Surrogate-model predictions

Compound, Theory, Remark, Work of separation W_sep [J/m2]
P-3m1 silicon ditelluride (0001)/P-3m1 CaZn2As2 (10-11) junction, ML-estimated r2SCAN+rVV10, this method failed a lab check: work of separation, 0.44